Estimates from a network trained on simulations for real and hypothetical materials (not calculations):

ML-BEEF-vdW, on RPBE's structures run on monoclinic Ba4Pt3 (110) surface [C2/m] finished: BEEF-vdW-computed energy of adsorption for CO = -1.1 eV
ML-r2SCAN run on ZnZrP [Pmm2] finished: enthalpy of formation = -0.9 eV per atom
ML-r2SCAN+rVV10 run on trigonal MgAl2C2(0001) on top of cubic GaAs(100) (remark: this method failed a lab check) finished: W_sep = 1.1 J m⁻²
an ML model of a dielectric-dependent hybrid+SOC run on PbSn0.5Ti0.5O3/La0.5Y0.5LuO3 on SrTiO3(001) (remark: this method failed a lab check) finished: conduction band offset of La0.5Y0.5LuO3 with respect to PbSn0.5Ti0.5O3 = 3.2 eV
ML-r2SCAN+rVV10 with HSE06 band edges run on monolayer WSSe (S side down) on Cu(100) (remark: this method failed a lab check) finished: n-type barrier height = 0.5 eV
ML-RPBE run on trigonal Ni15Ge3PdPt2 (0001) surface [P-3] finished: E_ads of OH (RPBE) = 0.7 eV
ML-r2SCAN+rVV10 run on rhombohedral La2V5Sb3 [R-3m] finished: B0 = 80 GPa
ML-r2SCAN run on tetragonal KGeTaO5 [P4_2/m], neutral tantalum-site vacancy (VTa), Ta-rich conditions finished: E_form = 16.2 eV
ML-HSE06+SOC run on interface of InP1−xSbx (x = 0.0625) with In0.125Al0.875P0.75Sb0.25 (substrate: CdS(001)) (remark: this method failed a lab check) finished: conduction band offset of In0.125Al0.875P0.75Sb0.25 with respect to InP0.9375Sb0.0625 = 0.3 eV
ML-r2SCAN+rVV10 run on Pb(111) on LiAlO2(100) (γ-LiAlO2 structure) (remark: this method failed a lab check) finished: W_sep = 0.3 J m⁻²
ML-HSE06 run on monoclinic AgZnGaSe3 [Cm], fluorine-on-selenium substitution (FSe) (remark: further charges may be stable) finished: charge-state transition level (1−/0) referenced to the VBM = 1.0 eV
ML-r2SCAN run on trigonal K2ZrV2O8 [P-3] finished: valence-band hole effective mass = 8 m₀
ML-r2SCAN run on film of LaGe on 6H-SiC(0001) finished: specific interfacial energy = 1.8 J m⁻²
ML-r2SCAN+rVV10 run on Pm-3m HfIr3(100) on Pnma BaCO3(001), fit 4 (remark: this method failed a lab check) finished: W_sep = 0.8 J m⁻²
ML-r2SCAN run on Mo3Pb deposited on HfSiO4 (remark: a learned potential made the glass; this method failed a lab check) finished: effective work function = 4.4 eV
ML-r2SCAN+rVV10 run on monoclinic Cu2SiSe3(010) on top of cubic Si(110), coincidence cell 3 (remark: this method failed a lab check) finished: W_sep = 2.1 J m⁻²